Calculated results with some random noise added

cuprite (Cu2O), Na_Cu substitutional defect and substitutional Zn on the Cu site on neighbouring sites by approximate HSE06 => binding energy of the complex formed via Na_Cu(0) + Zn_Cu(0) → Na_Cu–Zn_Cu(0) 0.47 eV
wurtzite GaN, P at a site normally held by N as a nearest neighbour of the Be_Ga substitutional defect by approximate HSE06 (remark: Be_Ga–P_N can rearrange into a lower defect) => fixed-charge binding energy (q = -1) 0.06 eV
Hf0.5Zr0.5O2 in hafnia's polar orthorhombic form, with Hf and Zr in alternate (001) planes, W-on-Hf substitution with one Si atom in place of a host Hf atom as its nearest neighbour by approximate HSE06 => binding energy of the complex formed via Si_Hf(0) + W_Hf(-1) → Si_Hf–W_Hf(-1) 0.39 eV
baddeleyite-type HfO2, Nb_Hf-S_O pair by approximate HSE06 (remark: some electrons of Nb_Hf–S_O(-2) may be the host's own; a level of Nb_Hf–S_O may be missing) => association energy for Nb_Hf(-1) + S_O(-1) → Nb_Hf–S_O(-2) 0.7 eV
wurtzite AlN, first-neighbour pair formed by Zn on the Al sublattice and substitutional S on the N site by approximate HSE06 => binding energy (positive if they attract) (Fermi level at mid-gap) 1.4 eV
bixbyite Y2O3, Y vacancy in the first coordination shell of the Ge-on-Y substitution by approximate HSE06 => binding energy (positive if they attract) (Ge_Y(+1) + v_Y(-3) → Ge_Y–v_Y(-2)) 1.14 eV
quartz (SiO2) in P3221, carbon atom occupying an oxygen site next to a Hf_Si substitution by approximate HSE06 (remark: C_O–Hf_Si(+4) can rearrange into a lower defect; C_O–Hf_Si(+4) has rearranged away from the named sites; C_O–Hf_Si(+4) may not be converged; the host may rearrange around C_O–Hf_Si(+4)) => pair binding energy (C_O(+2) + Hf_Si(0) + 2 h⁺ → C_O–Hf_Si(+4)) 2.91 eV
zinc-blende ZnS, Zn vacancy and the H_i defect side by side by approximate HSE06 => binding energy for E_F pinned at the conduction band's bottom 0.12 eV
diamond cubic Si in Fd-3m, C_Si-Pt_Si complex by approximate HSE06 => equilibrium binding energy at mid-gap 0.73 eV
bixbyite In2O3, nearest-neighbor pair of a vacant indium site and magnesium at an indium site by approximate HSE06 => binding energy (positive if they attract) (between neutral defects) 1.09 eV
rutile SnO2, nearest-neighbour configuration of N at a site normally held by O and the V_O defect by approximate HSE06 => energy released by the reaction N_O(0) + v_O(+1) → N_O–v_O(+1) 1.04 eV
β-Ga2O3, nearest-neighbour configuration of the Cl-on-O substitution and N occupying one O site by approximate HSE06 => pair binding energy at total charge +1 -0.16 eV